# A fitted model's guesses for real and hypothetical materials

Task: estimate the ML-r2SCAN with HSE06 band edges result for the N_{i} defect in AlPO4 (aluminium orthophosphate) in #84 (in the growth limit that most favours this defect) (remark: further charges may be stable).
Answer: formation energy ΔE_f with the Fermi level at the center of the bandgap 4.9 eV

Task: estimate the ML-HSE06 hybrid DFT result for a (001)-oriented surface of O5ReY2 in #87 (from the bulk band edges).
Answer: VBM depth below vacuum 5.5 eV

Task: estimate the ML-r2SCAN+rVV10 with HSE06 band edges result for ML GaS in contact with Sc (0001) (remark: this method failed a lab check).
Answer: Schottky barrier Φ_n 1.6 eV

Task: estimate the ML-r2SCAN meta-GGA result for Mg14FeZn in Amm2.
Answer: plasma frequency 4.6 eV